ordered Ti1.5Hf0.5Sn [Cm] by ML-r²SCAN -> ω_p 2.01 eV
Ca7CuNiPt2 [Immm] by ML-r²SCAN -> ω_p 2.66 eV
Gd3Al2Si4Ag6 [I4/mmm] by ML-r²SCAN -> ω_p 3.45 eV
Dy3Zr10Co6Rh6 [I4mm] by ML-r²SCAN -> ω_p 2.74 eV
ZrIrIn [P-62m] by ML-r²SCAN -> ω_p 2.80 eV
La2Sb3PSe4 [P-1] by ML-r2SCAN+rVV10 -> ω_p 2.52 eV
BaCu4Al8 [I4/mmm] by ML-r²SCAN -> ω_p 4.44 eV
BaIrCuGa2 [P4/mmm] by ML-r²SCAN -> ω_p 2.63 eV